Predictions of a model fitted to DFT (not first-principles results):

[ML-r2SCAN meta-GGA] Mn2PbO5 (space group P-1), (001) surface: ionization potential = 4.70 eV
[ML-r2SCAN meta-GGA] PbZnSrS4 (space group Ama2), (110) surface: ionization potential = 6.24 eV